GaGdK$_3$BO$_6$ (No. 2), neutral O-site vacancy, at the O-rich extreme by ML-r2SCAN => formation enthalpy 4.82 eV
AlGa$_2$InO$_6$ (No. 193) by ML-r2SCAN => static k value 10.6